Estimated by a model fitted to DFT

With surrogate r²SCAN+rVV10, we obtain for Ti₃AlC₂(0001) (P6₃/mmc) on a GaN(101̄0) (P6₃mc) substrate (remark: this method failed a lab check: work of separation) a work per unit area to separate the interface into two free surfaces of 3.98 J/m2.

With surrogate r²SCAN+rVV10, we obtain for Ca(001) on PbO(001) (litharge structure) (remark: this method failed a lab check: a work of adhesion's change between two substrates) a reversible work per unit area to separate the interface into two free surfaces of 0.46 J/m2.